Estimated by a model fitted to DFT

compound; method; remark; work of separation W_sep [J m-2]
film of orthorhombic iron monoboride (210) on cubic RuGe (110); ML-predicted r²SCAN+rVV10; this method failed a lab check: work of separation; 2.77
film of cubic SnF3 (100) on orthorhombic osmium diphosphide (101); ML-predicted r²SCAN+rVV10; -; 0.68
film of tetragonal Y2BiO2 (101) on cubic thorium dioxide (111); ML-predicted r²SCAN+rVV10; this method failed a lab check: work of separation; 1.16
Cmmm Ta5B6(010) on C2/m Nb2Se(100); ML-predicted r²SCAN+rVV10; -; 3.59
film of cubic rubidium iodide (110) on cubic potassium bromide (110); ML-predicted r²SCAN+rVV10; -; 0.22
Fm-3m InTe(110) on Pm-3m ScPt3(110); ML-predicted r²SCAN+rVV10; -; 2.51
film of rhombohedral Ca2PI (0001) on orthorhombic PdP2O6 (210); ML-predicted r²SCAN+rVV10; -; 1.54
La(001) on Ta2C(01−11) (anti-CdI2 structure); ML-predicted r²SCAN+rVV10; this method has passed no lab check, and failed one on pairs that react; 2.55
C2/m Ga2O3(100) on Pnnm Bi2O2S(110); ML-predicted r²SCAN+rVV10; -; 0.46
film of cubic cobalt disilicide (111) on tetragonal dimolybdenum nitride (101); ML-predicted r²SCAN+rVV10; -; 4.25
film of B32 LiGa (110) on cubic calcium sulfide (100); ML-predicted r²SCAN+rVV10; this method failed a lab check: work of separation; 0.52
Im-3m Fe(110) on Fm-3m YH2(111); ML-predicted r²SCAN+rVV10; -; 2.49
film of hexagonal zirconium diboride (10-11) on tetragonal trinickel phosphide (101); ML-predicted r²SCAN+rVV10; -; 3.84
Bi(0001) on Ti-ended Ti3AlC2(0001) (312 MAX structure); ML-predicted r²SCAN+rVV10; this method has passed no lab check, and failed one on pairs that react; 2.17
film of trigonal Ge2As2Te5 (0001) on silica (100) (P41212); ML-predicted r²SCAN+rVV10; -; 0.83
film of fluorite-type PtIn2 (110) on orthorhombic Nb3B4 (001); ML-predicted r²SCAN+rVV10; -; 3.01
film of cubic cobalt disilicide (111) on cubic tetrairon nitride (110); ML-predicted r²SCAN+rVV10; -; 3.93
P21/c As2Se3(010) on I4/mmm Dy2O2Te(101); ML-predicted r²SCAN+rVV10; -; 0.49
film of tetragonal Zr3Te (100) on cubic Co2MnSi (110); ML-predicted r²SCAN+rVV10; -; 3.15
film of cubic lanthanum dihydride (111) on L12 trinickel silicide (110); ML-predicted r²SCAN+rVV10; -; 3.09
film of orthorhombic tungsten ditelluride (001) on NiAs-type rhodium monotelluride (10-10); ML-predicted r²SCAN+rVV10; -; 0.32
film of tetragonal Ta2Ni (110) on rhombohedral Y6WO12 (11-20); ML-predicted r²SCAN+rVV10; this method failed a lab check: work of separation; 2.27
film of MgCu2-type YNi2 (100) on orthorhombic K2PtS2 (001); ML-predicted r²SCAN+rVV10; this method failed a lab check: work of separation; 1.28
film of cubic YIr2 (100) on cubic aluminum phosphide (110); ML-predicted r²SCAN+rVV10; this method failed a lab check: work of separation; 2.48